NaNb0.75Ta0.25O3/Ba0.5Pb0.5Sn0.25Ti0.75O3 interface, (001) orientation, at the in-plane lattice constant of LaAl0.5Y0.5O3 | an ML model of a dielectric-dependent hybrid+SOC (remark: this method failed a lab check) | electron barrier from NaTa0.25Nb0.75O3 into Ba0.5Pb0.5Sn0.25Ti0.75O3 0.07 eV